Machine-learning estimates for real and hypothetical materials (not first-principles results):

orthorhombic ZnMg2O3 [Cmc21], phosphorus on the oxygen site (PO) by ML-r²SCAN with HSE06 band edges (remark: further charges may be stable) -> (1-/0) thermodynamic transition level above the valence band edge 2.93 eV
cubic VAg3S4 [P-43m], tungsten on the vanadium site (W_V) by ML-r²SCAN+rVV10 with HSE06 band edges (remark: further charges may be stable) -> (1-/0) thermodynamic transition level above the valence band edge 1.90 eV
tetragonal ordered BeTe0.6Se0.4 [I-4m2], nitrogen on the tellurium site (NTe) by ML-r²SCAN with HSE06 band edges (remark: further charges may be stable) -> (1-/0) thermodynamic transition level above the valence band edge 0.09 eV
orthorhombic BaP4Te2 [Pnma], boron on the phosphorus site (BP) by ML-DFT-HSE06 (remark: further charges may be stable) -> (1-/0) thermodynamic transition level above the valence band edge 0.67 eV